# Values estimated by a neural network (not simulated directly)

Sr2PoF8 [Imm2]
functional: ML-r2SCAN shifted to the HSE06 gap+SOC
refractive index for 589 nm light polarised parallel to the c-axis: 1.69